Estimated by a model fitted to DFT

At the surrogate HSE06 level, the potassium-aluminum pair (Kᵢ–Al_{C}) in zinc-blende silicon carbide shows a complex binding energy ((Al_{C}–Kᵢ)⁰ formed from Al_{C}⁻¹ + Kᵢ⁺¹, positive means attraction) of 0.85 eV.